Estimates for ideal, clean interfaces

Formula & Theory & Remark & Ideal work of separation (W_sep) [J/m^2] \\
\hline
tetragonal CrO₂(101) grown on zircon-type TaBO₄(110) & ML-r2SCAN+rVV10 & this method failed a lab check: work of separation & 1.7 \\
P-6m2 TaN(10-10) on Pnnm In4Se3(010) & ML-r2SCAN+rVV10 & this method failed a lab check: work of separation & 0.4 \\
cubic ZrRu(100) grown on scheelite-type CaZnF₄(001) & ML-r2SCAN+rVV10 & this method failed a lab check: work of separation & 2.48 \\
TiSi₂(010) (Fddd) grown on tetragonal Ta₃B₂(110) & ML-r2SCAN+rVV10 & - & 4.08 \\
tetragonal Ti₅Si₄(001) grown on rock-salt LiI(100) & ML-r2SCAN+rVV10 & this method failed a lab check: work of separation & 0.7 \\
hexagonal YB₂(101̄1) grown on monoclinic HgCdO₂(111̄) & ML-r2SCAN+rVV10 & this method failed a lab check: work of separation & 3.3 \\
cubic Ba₃SnO(100) grown on cubic Ir(100) & ML-r2SCAN+rVV10 & - & 3.02 \\
γ′-Cu₃Al(100) grown on hexagonal Zr₅Ge₃(101̄0) & ML-r2SCAN+rVV10 & - & 3.3 \\